Estimated by a model fitted to DFT

crystal  symmetry  system  theory  remark  position of the +1/0 level above the VBM [eV]
ZnTe  F-43m  H_i interstitial next to a Mn interstitial  estimated HSE06  shallow levels aren't counted  0.69